Surrogate-model predictions

Formula; Symmetry; Case; Method; Result
baddeleyite-type hafnium dioxide; -; nitrogen at an interstitial site complexed with vanadium at an interstitial site; ML-hybrid DFT (HSE06); binding energy (N_i⁻¹ + vanadium_i⁺² → (N_i–vanadium_i)⁺¹, positive = bound) 1.5 eV
h-BN; P63/mmc; La on B's site next to Nb on B's site; ML-estimated hybrid DFT (HSE06); binding energy (La_B⁰ + Nb_B⁺² → (La_B–Nb_B)⁺², positive = bound) 1.15 eV
alpha-aluminium oxide; R-3c, No. 167; tin–potassium complex (Sn_Al–K_i); ML-hybrid DFT (HSE06); binding energy (Sn_Al⁻¹ + K_i⁺¹ → (Sn_Al–K_i)⁰, positive = bound) 0.85 eV
3C-carborundum; -; germanium–tin complex (GeC–SnC); ML-predicted hybrid DFT (HSE06); binding energy (neutral defects, positive = bound) -0.37 eV
monoclinic ZrO2; P21/c; interstitial Mn next to interstitial O; ML-predicted hybrid DFT (HSE06); binding energy (Mn_i⁺¹ + O_i⁰ → (Mn_i–O_i)⁺¹, positive = bound) 1.5 eV
gallium(III) arsenide; -; tungsten–zirconium complex (WGa–ZrGa); surrogate hybrid DFT (HSE06); binding energy (Fermi energy at the valence band edge, positive = bound) -0.71 eV
InGaZnO4; P2/m; Ba on Ga's site next to Fe on Ga's site, an ordered alloy; ML-hybrid DFT (HSE06); binding energy (Ba_Ga⁻¹ + Fe_Ga⁰ → (Ba_Ga–Fe_Ga)⁻¹, positive = bound) 0.12 eV
beta-trisilicon tetranitride; P63/m, No. 176; sodium–zinc complex (NaSi–ZnSi); surrogate hybrid DFT (HSE06); binding energy (Na_Si⁰ + Zn_Si⁻¹ → (Na_Si–Zn_Si)⁻¹, positive = bound) 0.99 eV
elemental silicon; -; gold–platinum complex (AuSi–PtSi); surrogate hybrid DFT (HSE06); binding energy (Au_Si⁰ + Pt_Si⁺¹ → (Au_Si–Pt_Si)⁺¹, positive = bound) 1.4 eV
gallium(III) nitride; -; barium–iron complex (BaGa–FeGa); ML-predicted hybrid DFT (HSE06); binding energy (neutral defects, positive = bound) 0.44 eV
α-quartz silicon dioxide; P3221, No. 154; aluminum–sodium complex (AlSi–NaSi); surrogate hybrid DFT (HSE06); binding energy (Al_Si⁻¹ + Na_Si⁻² → (Al_Si–Na_Si)⁻³, positive = bound) -0.99 eV
aluminium nitride; -; sulfur–lithium complex (S_N–Li_i); ML-estimated hybrid DFT (HSE06); binding energy (neutral defects, positive = bound) 1.13 eV
rutile GeO2; P42/mnm; Ag on Ge's site next to Te on O's site; ML-hybrid DFT (HSE06); binding energy (neutral defects, positive = bound) 3.42 eV
bixbyite indium sesquioxide; -; yttrium–vacancy complex (YIn–VIn); ML-estimated hybrid DFT (HSE06); binding energy (neutral defects, positive = bound) 0.33 eV